# Values estimated by a neural network for materials that may not exist

[ML-r2SCAN+rVV10] Ba2 Mg1 Sn1 Te5 (I2_13), temperature: 300: κ_L (avg., isotopically pure, 300 K, r2SCAN-BTE) = 0.46 W/mK
[ML-r²SCAN] Cs2 Cu1 K2 O7 Si2 (P3), T = 300 K: isotopically pure lattice thermal conductivity = 1.01 W/mK